Within ML-r2SCAN+U, Cr3Mn3TiCsO16 in No. 156 (remark: without LO-TO splitting) is found to have a highest phonon wavenumber at q = 0 (without LO–TO splitting) of 915 cm-1.

Ca3As2P in No. 189 was studied in ML-r2SCAN+rVV10 (remark: without LO-TO splitting), where its highest phonon wavenumber at q = 0 (without LO–TO splitting) equals 390 cm-1.